Output of a DFT surrogate for materials that may not exist (not simulated directly):

formula, theory, interface energy per unit area [J/m2]
gallium arsenide (100) covered by HfRh, ML-DFT (r2SCAN), 0.53
Er5Ga3 on GaAs(110), ML-DFT (r2SCAN), -1.23
ZrB2 on In2AsP(110), ML-DFT (r2SCAN), 1.54
Ga2AsSb(110) covered by hafnium, ML-DFT (r2SCAN), -0.50
β-Ga2O3(100) covered by HfMo2, ML-DFT (r2SCAN), -2.52
InAlAs2(001) covered by PdSn4, ML-DFT (r2SCAN), 0.59
α-Ga2O3(0001) covered by LaRu2, ML-DFT (r2SCAN), -3.33
AlGaSb2(001) covered by ScRe2, ML-DFT (r2SCAN), 0.54
zinc oxide (0001) covered by palladium antimonide, ML-DFT (r2SCAN), 1.18
Ti3Rh5 on GaN(10-10), ML-DFT (r2SCAN), 1.26
Ti3Cu4 on AlSb(001), ML-DFT (r2SCAN), 0.32
CoSi on AlGaN2(10-10), ML-DFT (r2SCAN), 2.24
TaMoN on InAlAs2(001), ML-DFT (r2SCAN), 0.37
YH2 on BAs(001), ML-DFT (r2SCAN), -0.07
AlGaN2(000-1) covered by Be5Au, ML-DFT (r2SCAN), -0.80
O-terminated diamond(111) covered by CoGa3, ML-DFT (r2SCAN), -3.42
Cr3Ge on AlAs(110), ML-DFT (r2SCAN), 1.89
gallium arsenide (110) covered by TiCo3, ML-DFT (r2SCAN), 1.14
OsB2 on AlN(000-1), ML-DFT (r2SCAN), 2.35
SiGe(100) covered by YCu5, ML-DFT (r2SCAN), 0.23
Os on H-terminated diamond(001), ML-DFT (r2SCAN), 3.80
FeGe on AlGaSb2(001), ML-DFT (r2SCAN), 1.40
aluminum antimonide (001) covered by ZrW2, ML-DFT (r2SCAN), 0.70
SiGe(110) covered by Ta5B6, ML-DFT (r2SCAN), 1.52